A fitted model's guesses for materials that may not exist (not calculations):

Nb3Mo2 (No. 166) by ML-DFT (r2SCAN) → energy of formation including the spin-orbit interaction -0.08 eV per atom
BaTeV2O8 (No. 147) by ML-DFT (r2SCAN) → energy of formation including the spin-orbit interaction -2.33 eV per atom
CaAu3Ge (P4/nmm) by ML-DFT (r2SCAN) → energy of formation including the spin-orbit interaction -0.49 eV per atom
Sr12Ca3Hg3Pt3O40 (No. 74) by ML-DFT (r2SCAN) → energy of formation including the spin-orbit interaction -1.73 eV per atom
Mo2Pt (No. 58) by ML-DFT (r2SCAN) → energy of formation including the spin-orbit interaction -0.19 eV per atom
Na3LiBi4Se8 (No. 166) by ML-r2SCAN+rVV10 → energy of formation including the spin-orbit interaction -0.78 eV per atom
Zr5Ti12AlIr20 (No. 2) by ML-DFT (r2SCAN) → energy of formation including the spin-orbit interaction -0.94 eV per atom
In4SbP3 (No. 215) by ML-r2SCAN+rVV10 → energy of formation including the spin-orbit interaction -0.27 eV per atom